Throughout this document, values are a machine-learned model's estimates of what the named functional would produce, not calculations or measurements. Some random noise has been added.

Within the estimated HSE06 approximation, the defect-defect binding energy for the Zn_i defect directly beside the Li interstitial in ZrSiO4 (remark: all defects neutral) takes the value 0.2 eV.
For the nearest-neighbour configuration of the Zn interstitial and the Zr interstitial in zinc-blende ZnTe, the neutral-pair binding energy expected from estimated HSE06 is about 1.0 eV.
As for Si containing a substitutional Hf atom and Zr on a host lattice site as nearest neighbours, the neutral binding energy (referenced to the two isolated neutral defects, positive if pairing is favoured) with estimated HSE06 comes out at 2.0 eV.
What does estimated HSE06 give for the binding energy (neutral pair relative to its separate neutral parts, positive if bound) of the V_W defect as a nearest neighbour of one Ag atom in place of a host W atom in monolayer WS2? 0.53 eV.
The value we adopt for the estimated r2SCAN+rVV10 relaxed work of separation (impurity left on the energetically preferred surface) of the Fe(110)/Al-ended LiAlO2(101) (γ-LiAlO2 structure) stack with an amount of F equivalent to 3/4 ML between the layers (remark: this method failed a lab check: a work of adhesion's change between two substrates) is about 1.0 J/m².
In this work, the separation energy per unit area (after relaxation, impurity kept on the side that minimizes the energy) for Ba(110) on Co2Si-type Ni2Si(100) with S at 1.17 monolayer coverage between them (remark: not checked against measurements) at the estimated r2SCAN level is 1.4 J/m².
Entry for an extra Li atom between lattice sites at the Si(111) face beneath a layer of RhSn (remark: an idealized interface): estimated r2SCAN bulk-to-interface segregation energy = -1.16 eV.
The pairwise binding energy obtained with estimated HSE06 for Ru occupying one Si site directly beside the H interstitial in SiGe, ordered as zinc blende (the real alloy is random) (remark: all defects neutral) is about 2.0 eV.
